Surrogate-model predictions

According to ML-HSE, a phosphorus-on-silicon substitution adjacent to the carbon vacancy in 4H-SiC has a binding energy for Fermi level at the valence band maximum (positive means attraction) of -0.62 eV.

According to ML-estimated HSE, nitrogen at a substitutional site adjacent to strontium at a substitutional site in Si has a binding energy for (N_Si–Sr_Si)• from N_Si• + Sr_Si× (positive means attraction) of 2.4 eV.

At the ML-estimated HSE level, Zn on C's site next to interstitial H in C (Fd-3m) shows a binding energy for (Zn_C–H_i)× from Zn_C× + H_i× (positive means attraction) of 3.31 eV.

At the surrogate HSE level, Ca on Zn's site next to Mg on Zn's site in wurtzite ZnO (P63mc) shows a binding energy for neutral pair from neutral constituents (positive means attraction) of -0.02 eV.

According to ML-predicted HSE, a molybdenum-on-hafnium substitution adjacent to the oxygen vacancy in ferroelectric orthorhombic HfO2 has a binding energy for (Mo_Hf–V_O)′ from Mo_Hf′ + V_O× (positive means attraction) of 1.05 eV.

According to ML-predicted HSE, a fluorine-on-silicon substitution adjacent to oxygen at an interstitial site in zinc-blende Si0.5Ge0.5 (F-43m) (chemically ordered alloy) has a binding energy for (F_Si–O_i)•• from F_Si•• + O_i× (positive means attraction) of 0.94 eV.

At the ML-HSE level, Mg on B's site next to a vacancy of N in BN (F-43m) shows a binding energy for (Mg_B–V_N)• from Mg_B′ + V_N•• (positive means attraction) of 3.79 eV.

At the estimated HSE level, a hafnium-on-zinc substitution adjacent to a lithium-on-zinc substitution in ZnSe shows a binding energy for Fermi level in the middle of the gap (positive means attraction) of 0.79 eV.

At the ML-predicted HSE level, a copper-on-tin substitution adjacent to a nitrogen-on-oxygen substitution in romarchite (SnO) shows a binding energy for (Cu_Sn–N_O)′ from Cu_Sn× + N_O′ (positive means attraction) of 0.27 eV.

According to ML-HSE, a beryllium-on-tin substitution adjacent to a carbon-on-oxygen substitution in cassiterite (SnO2) has a binding energy for neutral pair from neutral constituents (positive means attraction) of 6.01 eV.

According to ML-predicted HSE, a carbon-on-lanthanum substitution adjacent to an yttrium-on-lanthanum substitution in hexagonal La2O3 (P-3m1) has a binding energy for (C_La–Y_La)•••• from C_La••• + Y_La• (positive means attraction) of 0.31 eV.

According to ML-HSE, As on N's site next to La on Al's site in wurtzite AlN (P63mc) has a binding energy for (As_N–La_Al)• from As_N• + La_Al× (positive means attraction) of 0.36 eV.

According to surrogate HSE, a manganese-on-yttrium substitution adjacent to fluorine at an interstitial site in cubic Y2O3 has a binding energy for (Mn_Y–F_i)′′ from Mn_Y′ + F_i′ (positive means attraction) of -0.13 eV.

At the surrogate HSE level, a fluorine-on-tellurium substitution adjacent to oxygen at an interstitial site in CdTe shows a binding energy for (F_Te–O_i)′ from F_Te′ + O_i× (positive means attraction) of 0.69 eV.

According to ML-HSE, a barium-on-indium substitution adjacent to a gallium-on-indium substitution in cubic In2O3 has a binding energy for (Ba_In–Ga_In)• from Ba_In• + Ga_In× (positive means attraction) of 0.72 eV.

At the ML-HSE level, Al on Ga's site next to Si on Ga's site in zinc-blende GaAs (F-43m) shows a binding energy for (Al_Ga–Si_Ga)• from Al_Ga× + Si_Ga• (positive means attraction) of -0.02 eV.

At the ML-predicted HSE level, an aluminum-on-indium substitution adjacent to a scandium-on-indium substitution in InP shows a binding energy for Fermi level at the conduction band minimum (positive means attraction) of -0.04 eV.

According to ML-predicted HSE, a silicon-on-aluminum substitution adjacent to a silicon-on-aluminum substitution in α-Al2O3 (R-3c) has a binding energy for (Si_Al–Si_Al)•• from Si_Al• + Si_Al• (positive means attraction) of -0.4 eV.

According to ML-predicted HSE, a silver-on-zirconium substitution adjacent to a scandium-on-hafnium substitution in ordered Hf0.5Zr0.5O2 (Pc) (chemically ordered alloy) has a binding energy for (Ag_Zr–Sc_Hf)× from Ag_Zr× + Sc_Hf× (positive means attraction) of 0.81 eV.

According to ML-predicted HSE, a bromine-on-oxygen substitution adjacent to indium on the oxygen site in ZnGaInO4 (P2/m) (chemically ordered alloy) has a binding energy for (Br_O–In_O)•• from Br_O• + In_O• (positive means attraction) of 0.27 eV.

At the ML-predicted HSE level, As on O's site next to Br on O's site in α-quartz SiO2 (P3221) shows a binding energy for neutral pair from neutral constituents (positive means attraction) of 3.6 eV.

At the estimated HSE level, zinc at a substitutional site adjacent to iron at an interstitial site in Ge shows a binding energy for Fermi level in the middle of the gap (positive means attraction) of 0.82 eV.

At the ML-HSE level, C on O's site next to Fe on Zr's site in monoclinic ZrO2 (P21/c) shows a binding energy for (C_O–Fe_Zr)• from C_O•• + Fe_Zr′ (positive means attraction) of 2.48 eV.

At the ML-HSE level, a beryllium-on-hafnium substitution adjacent to a tin-on-hafnium substitution in zircon-type HfSiO4 shows a binding energy for (Be_Hf–Sn_Hf)× from Be_Hf× + Sn_Hf× (positive means attraction) of 0.26 eV.